formula	space group	system	functional	surface formation energy [J/m²]
Ba2Ag	I41/amd	(103) surface	ML-PBEsol	0.4